Compound; Symmetry; Theory; Remark; Result
Ba2CaSb2; P42/mcm; ML-HSE06; -; predicted electronic band gap 1.27 eV
aluminum tellurium oxide glass (Te/(Al+Te) = 0.08); -; ML-r2SCAN+rVV10; a learned potential made the glass; formation energy -3.04 eV per atom